Estimated by a model fitted to DFT

Compound  Space group  Case  Theory  Remark  Result
4H-SiC  P63mc  single Mg atom replacing C adjacent to one In atom in place of a host C atom  estimated HSE06  shallow levels aren't counted  E(+2/+1) − E_VBM 0.76 eV
zincblende Si0.5Ge0.5  F-43m, No. 216  tin on the germanium site neighboring an interstitial vanadium atom, ordered alloy phase  estimated hybrid DFT (HSE06)  shallow levels aren't counted  (2+/+) charge transition level above the VBM 0.25 eV
β-Si3N4  -  C on N's site next to Se on N's site  ML-estimated HSE06  shallow levels aren't counted  location of ε(+1/0) above the valence band edge 1.46 eV
rutile GeO2  -  1NN complex of As substituting for Ge with one Cu atom in an interstitial position  ML-HSE06  shallow levels aren't counted  +3/+2 level relative to the VBM 1.36 eV